# Estimates from a network trained on simulations for possibly hypothetical materials (not calculations)

Compound & Symmetry & Method & Density [g/cm³] \\
\hline
Ru2HfRb4KO9 & #11 & ML-r²SCAN & 5.28 \\